Surrogate-model predictions

## B-terminated ScB2(11−21)/Re(0001) interface
ML-r2SCAN+rVV10 results
remark: this method has passed no lab check, and failed one on pairs that react
W_sep: 4.77 J/m^2

## Fm-3m Ni(110) on Fm-3m Co(100)
ML-r2SCAN+rVV10 results
W_sep: 4.49 J/m^2

## Im-3m K(100) on Pm-3m LuMg(100)
ML-r2SCAN+rVV10 results
W_sep: 0.62 J/m^2

## film of tetragonal NiSi3P4(100) on cubic RbI(100)
ML-r2SCAN+rVV10 results
W_sep: 0.26 J/m^2

## film of cubic CuBr(110) on α-SrTa2O6(001)
ML-r2SCAN+rVV10 results
W_sep: 0.32 J/m^2

## film of cubic ZrRh3(111) on hexagonal TaS2(0001)
ML-r2SCAN+rVV10 results
W_sep: 2.66 J/m^2

## Fm-3m Cu(111) on I4/mcm Mo5Ge3(100)
ML-r2SCAN+rVV10 results
W_sep: 2.4 J/m^2

## film of rhombohedral MoS2(0001) on orthorhombic SrCaGe(001)
ML-r2SCAN+rVV10 results
W_sep: 0.74 J/m^2

## film of rhombohedral B6P(10-11) on cubic BaF2(110)
ML-r2SCAN+rVV10 results
W_sep: 0.49 J/m^2

## film of fluorite-type DyH2(111) on monoclinic PbTi3O7(001)
ML-r2SCAN+rVV10 results
remark: this method failed a lab check: work of separation
W_sep: 2.19 J/m^2

## Im-3m Cr(100) on R-3 Ba2BiSbO6(10-14)
ML-r2SCAN+rVV10 results
remark: this method failed a lab check: work of separation
W_sep: 2.23 J/m^2

## film of marcasite-type NiSb2(101) on hexagonal CuAlO2(10-10)
ML-r2SCAN+rVV10 results
remark: this method failed a lab check: work of separation
W_sep: 0.48 J/m^2